Compound	Space group	System	Method	CBM depth below vacuum [eV]
lithium iron hydride Li$_{2}$FeH$_{4}$	Pm	(001) surface, from the bulk band edges	ML-r2SCAN+U	2.28
strontium platinum oxide SrPtO$_{3}$	P6$_{3}$mc	(11$\bar{2}$0) surface, from the bulk band edges	ML-HSE06	2.66
chalcopyrite MgSnP$_{2}$ (110)	-	from the bulk band edges	ML-r2SCAN	3.86
BiMoO$_{4}$F (001)	P$\bar{1}$	from the bulk band edges	ML-HSE06	4.23
yttrium chromium nitride Y$_{2}$CrN$_{4}$	Pnma	(100) surface, from the bulk band edges	ML-r2SCAN	2.64
GeSc2Te4	R-3m	(0001) surface, from the bulk band edges	ML-r2SCAN+rVV10	4.49
ruthenium germanide RuGe$_{2}$	Cmce	(112) surface, from the bulk band edges	ML-r2SCAN	4.02
Ba2BiNbSe6	Fm-3m	(111) surface, from the bulk band edges	ML-HSE06	4.17
intermetallic K$_{3}$Bi (10$\bar{1}$0)	P6$_{3}$/mmc	from the bulk band edges	ML-HSE06	1.94
CsMg5Cl11	C2/m	(110) surface, from the bulk band edges	ML-HSE06	1.63
SiSb$_{2}$ (211)	I4$_{1}$22	from the bulk band edges	ML-r2SCAN+rVV10	4.39
RbBaNO$_{4}$ (101)	Pnma	from the bulk band edges	ML-HSE06	0.43
gold fluoride AuF	P4$_{2}$/ncm	(100) surface, from the bulk band edges	ML-HSE06	4.99
NiV2O6	P-1	(11-1) surface, from the bulk band edges	ML-HSE06	5.68
BiCuOTe (102)	P4/nmm	from the bulk band edges	ML-HSE06	3.78
barium cadmium titanium oxide BaCdTi$_{2}$O$_{6}$	I4mm	(110) surface, from the bulk band edges	ML-r2SCAN	3.02
CdMgSeS (10$\bar{1}$4)	R3m	from the bulk band edges	ML-r2SCAN	4.08
barium magnesium phosphide BaMg$_{2}$P$_{2}$	Fddd	(010) surface, from the bulk band edges	ML-HSE06	2.26
CoAlSe2	P42/m	(100) surface, from the bulk band edges	ML-r2SCAN+rVV10	4.48
Mg$_{2}$TeS (010)	Cm	from the bulk band edges	ML-r2SCAN	3.17
Zn$_{4}$Sb$_{6}$N$_{12}$S (211)	I$\bar{4}$3m	from the bulk band edges	ML-r2SCAN	4.49
zinc nickel oxide ZnNi$_{4}$O$_{5}$	Immm	(010) surface, from the bulk band edges	ML-r2SCAN+U	2.17
thorium vanadium oxide ThVO$_{4}$	C2/m	(31$\bar{1}$) surface, from the bulk band edges	ML-HSE06	3.17
strontium zinc telluride SrZn$_{3}$Te$_{4}$	Cmmm	(010) surface, from the bulk band edges	ML-HSE06	3.57
silver gadolinium chloride AgGdCl$_{4}$	I4$_{1}$/a	(101) surface, from the bulk band edges	ML-r2SCAN	4.23
iron titanium carbide Fe$_{2}$TiC	Fm$\bar{3}$m	(111) surface, from the bulk band edges	ML-HSE06	2.82
Rb$_{5}$HCl$_{4}$ (105)	Immm	from the bulk band edges	ML-r2SCAN+rVV10	0.61
HfCl4	P2/c	(100) surface, from the bulk band edges	ML-HSE06	3.46
lithium copper iron fluoride LiCuFeF$_{6}$	P321	(11$\bar{2}$0) surface, from the bulk band edges	ML-HSE06	5.88
cesium copper bromide Cs$_{3}$Cu$_{2}$Br$_{7}$	Ccce	(110) surface, from the bulk band edges	ML-r2SCAN+rVV10	5.32
Au2Ga2Se3S	C2	(001) surface, from the bulk band edges	ML-HSE06	4.10
IOF3	P212121	(011) surface, from the bulk band edges	ML-r2SCAN+rVV10	4.26